Ni(001) on ZnF2(110) (rutile structure) by ML-r2SCAN+rVV10 (remark: this method failed a lab check) => reversible work per unit area to separate the interface into two free surfaces 1.0 J/m2
monolayer α-In2Se3 (octahedral In down) on Y(0001) by ML-r2SCAN+rVV10 => work of separation without relaxation 6.1 J/m2
YTe on AlGaN2(0001) by ML-r2SCAN with HSE06 band edges (remark: this method failed a lab check) => Schottky barrier Φn 0.9 eV
GaAu (R-3c), (10-14) facet by ML-r2SCAN => electron work function 4.5 eV
SrLi8Ge5 (C2/m) by ML-r2SCAN => predicted energy band gap 0.0 eV
Sr3Fe/a-Al2O3 stack by ML-r2SCAN (remark: a learned potential made the glass; this method failed a lab check) => effective gate work function φm,eff 3.3 eV
TlMgSi (P-62m), neutral Tl monovacancy, Tl-rich by ML-r2SCAN => ΔEf 0.3 eV
LiScSi2 (Cmcm) by ML-r2SCAN => room-temperature resistivity 30 μΩ cm
LaAlGaIrPt (P63/mmc), single Ga ↔ Pt site swap, charge: 0 by ML-r2SCAN => E_f (close antisite pair) 0.9 eV
Sc2PtZn (P4/mmm) by ML-r2SCAN => room-temperature resistivity 21 μΩ cm
CoO2 (Pnnm) by ML-r2SCAN => bulk modulus B0 257 GPa
Hf3Ni5N10 (Cmcm) by ML-r2SCAN => bulk modulus B0 197 GPa
Hg0.3125Cd0.6875S/In0.8125Al0.1875As on InP(001) by ML-HSE06+SOC (remark: this method failed a lab check) => Ev(Hg0.3125Cd0.6875S) - Ev(In0.8125Al0.1875As) -1.0 eV
amorphous silicon barium oxynitride (Ba/(Si+Ba) = 0.24, N/(N+O) = 0.63) by ML-r2SCAN with HSE06's shift (remark: a learned potential made the glass; this method failed a lab check) => predicted Tauc gap energy ET 4.3 eV
Cs2LiAl3F12 (R-3m), O at the F position by ML-HSE06 (remark: further charges may be stable) => acceptor ionization energy (0/1-) 4.0 eV
La2FeTe4 (P21), (102) facet by ML-r2SCAN+rVV10 => surface energy γ 0.6 J/m2
In0.3125Ga0.6875As–In0.875Ga0.125As heterointerface, (001) orientation, at the in-plane lattice constant of InAs by ML-HSE06+SOC (remark: this method failed a lab check) => Ev(In0.3125Ga0.6875As) - Ev(In0.875Ga0.125As) 0.2 eV
Zr4Sc5BPd (P3m1) by ML-r2SCAN => plasma frequency 1.8 eV
Pt(S) alloy at 500 K by ML-r2SCAN => intergranular segregation free energy -1.2 eV
SrNb3Te8 (Amm2) by ML-r2SCAN => predicted energy band gap 0.0 eV
C15H18CrF2AsO (C2) by ML-r2SCAN+rVV10 => electron effective mass m* 14 m_e
Pb4CoPd2Au (R-3m) by ML-r2SCAN => enthalpy of formation -0.1 eV per atom
SnSc3S4 (P4/mmm) by ML-r2SCAN => plasma frequency 4.2 eV
In (I4/mmm), dilute Au solute by ML-r2SCAN => ΔH_sol (elemental solute reference) 0.0 eV